Pd₈Si₂Se [C2/m]
functional: ML-r2SCAN
reflectance (633 nm): 54.4 %

AuVSi [I4/mcm]
functional: ML-r2SCAN
reflectance (633 nm): 51.6 %